- Al₉Co₄Ni₂Pd₉ (Pm-3m): ML-r²SCAN elastic constant C12 140 GPa
- Ta2Ga2Co3Pd9 (P21): ML-r²SCAN elastic constant C12 150 GPa
- InPt₂Zn (Fm-3m): ML-r²SCAN elastic constant C12 171 GPa
- Cu₆Mg₃S₅Se₁₂Si₅ (P-1): ML-r²SCAN elastic constant C12 35 GPa
- Ba4SeS3 (Cmmm): ML-r2SCAN+rVV10 elastic constant C12 20 GPa
- CsI (Fm-3m): ML-r2SCAN+rVV10 elastic constant C12 2 GPa
- La3Sc4Si4 (C2/m): ML-r²SCAN elastic constant C12 45 GPa
- Al₂Lu₅Pt₅Zn₃ (C2/m): ML-r²SCAN elastic constant C12 105 GPa
- AlIn₆Sr₆ (I2₁3): ML-r²SCAN elastic constant C12 17 GPa
- O₇Pd₂Rh₂ (Fd-3m): ML-r²SCAN elastic constant C12 151 GPa
- CuGa₂Ni₄Sc (Pm): ML-r²SCAN elastic constant C12 120 GPa
- CrSe₆Ti₂ (C2/m): ML-r2SCAN+rVV10 elastic constant C12 21 GPa
- Co₁₂Cu₁₁O₄₄Pd₆Sc₃ (Cmcm): ML-r2SCAN+U elastic constant C12 137 GPa
- Al₂As₂MgTe (Cmc2₁): ML-r2SCAN+rVV10 elastic constant C12 41 GPa
- Ga₃Hf₉Mg₁₂Ru₈Sb₂ (Pmmm): ML-r²SCAN elastic constant C12 79 GPa
- CuFe₆Ni₅ (Cmmm): ML-r²SCAN elastic constant C12 135 GPa
- Ca3Mg2Ga4 (C2/m): ML-r²SCAN elastic constant C12 29 GPa
- In₁₈Mg₃W₂ (Fd-3m): ML-r²SCAN elastic constant C12 41 GPa
- Ba7Cd7Pb2Au4O24 (R32): ML-r²SCAN elastic constant C12 72 GPa
- BiPO4 (I41/a): ML-r²SCAN elastic constant C12 121 GPa
- N₈O₈SnTa₆V (P1): ML-r2SCAN+U elastic constant C12 148 GPa
- Ag₂Al₂FeHf₂Pd (P-4m2): ML-r²SCAN elastic constant C12 82 GPa
- Au₃ScZr₂ (Cmmm): ML-r²SCAN elastic constant C12 99 GPa
- OPtS (C2/m): ML-r2SCAN+rVV10 elastic constant C12 31 GPa
- Al₁₂Mo (Im-3): ML-r²SCAN elastic constant C12 52 GPa
- Al₆ScY (P4/mmm): ML-r²SCAN elastic constant C12 40 GPa
- AuMg₂Ru (P2₁/m): ML-r²SCAN elastic constant C12 78 GPa
- KNaPa₂S₅ (I4/mcm): ML-r²SCAN elastic constant C12 39 GPa
- B₃ErFe (P2₁/m): ML-r²SCAN elastic constant C12 73 GPa
- BiRhSr (Pnma): ML-r²SCAN elastic constant C12 44 GPa
- Sc₄W (P2₁/m): ML-r²SCAN elastic constant C12 47 GPa
- CuRhTe (P2₁/c): ML-r²SCAN elastic constant C12 88 GPa